Surrogate-model predictions

rock salt-structured HfC(001) covered by Be(0001) by surrogate r²SCAN+rVV10 (remark: this method has passed no lab check, and failed one on pairs that react) -> work of separation 2.14 J/m²
Hf₃AlN(021) [Cmcm]/ThRh₃(100) [Pm3̄m] interface by surrogate r²SCAN+rVV10 -> work of separation 5.92 J/m²
Ti₃AlC₂(0001) [P6₃/mmc]/CdTe(110) [F4̄3m] interface by surrogate r²SCAN+rVV10 (remark: this method failed a lab check: work of separation) -> work of separation 2.22 J/m²
aluminium diboride-structured YB₂(101̄1) covered by Sr(001) by surrogate r²SCAN+rVV10 (remark: this method has passed no lab check, and failed one on pairs that react) -> work of separation 1.3 J/m²
Zr₂Se(010) [Pnnm]/AuSn(101̄0) [P6₃/mmc] interface by surrogate r²SCAN+rVV10 -> work of separation 2.13 J/m²
MoC(101̄1) [P6̄m2]/CaGa₂As₂(101̄4) [R3̄m] interface by surrogate r²SCAN+rVV10 (remark: this method failed a lab check: work of separation) -> work of separation 1.79 J/m²
W(110) [Pm3̄n]/TaNi₃(010) [Pmmn] interface by surrogate r²SCAN+rVV10 -> work of separation 5.38 J/m²
Zr₃Al₃C₅(0001) [P6₃/mmc]/Ac(111) [Fm3̄m] interface by surrogate r²SCAN+rVV10 -> work of separation 2.25 J/m²
R-3m CdCl2(0001) on Fm-3m CaO(100) by surrogate r²SCAN+rVV10 -> work of separation 0.33 J/m²
Ta₂B(101) [I4/mcm]/SrTiO₃(100) [Pm3̄m] interface by surrogate r²SCAN+rVV10 (remark: this method failed a lab check: work of separation) -> work of separation 3 J/m²
Si(110) [Fd3̄m]/ScPdSb(110) [F4̄3m] interface by surrogate r²SCAN+rVV10 -> work of separation 2.12 J/m²
HfIr₃(100) [Pm3̄m]/Gd₂BiO₂(001) [I4/mmm] interface by surrogate r²SCAN+rVV10 -> work of separation 4.17 J/m²
CuAl2-structured Ta₂Si(112) covered by V(110) by surrogate r²SCAN+rVV10 (remark: this method has passed no lab check, and failed one on pairs that react) -> work of separation 4.7 J/m²
Ta(100) [Im3̄m]/V₃B₄(110) [Immm] interface by surrogate r²SCAN+rVV10 -> work of separation 4.79 J/m²
rock salt-structured KBr(110) covered by RuAl(110) by surrogate r²SCAN+rVV10 (remark: this method failed a lab check: a work of adhesion's change between two substrates) -> work of separation 0.51 J/m²
Ti₄O₅(100) [I4/m]/RbCaF₃(100) [Pm3̄m] interface by surrogate r²SCAN+rVV10 (remark: this method failed a lab check: work of separation) -> work of separation 0.98 J/m²
Sb(0001) on WSi2(110) (molybdenum disilicide structure) by surrogate r²SCAN+rVV10 (remark: this method has passed no lab check, and failed one on pairs that react) -> work of separation 1.46 J/m²
F-43m YNiSb(110) on P42/mnm MgF2(110) by surrogate r²SCAN+rVV10 -> work of separation 1.19 J/m²
Cmcm Fe3Al2Si4(021) on Im-3m Fe(110) by surrogate r²SCAN+rVV10 -> work of separation 4.28 J/m²
NbGe₂(0001) [P6₂22]/Ho(101̄1) [P6₃/mmc] interface by surrogate r²SCAN+rVV10 -> work of separation 3.07 J/m²
R-3c Ni3C(01-12) on Pbcn W2C(010) by surrogate r²SCAN+rVV10 -> work of separation 5.44 J/m²
P63/mmc Ti3AlC2(0001) on P63/mmc Pm(0001) by surrogate r²SCAN+rVV10 -> work of separation 2.92 J/m²
FeNi(101) [P4/mmm]/CuGaS₂(101) [I4̄2d] interface by surrogate r²SCAN+rVV10 (remark: this method failed a lab check: work of separation) -> work of separation 1.95 J/m²
PbF₂(110) [Fm3̄m]/BeTe(110) [F4̄3m] interface by surrogate r²SCAN+rVV10 -> work of separation 1.21 J/m²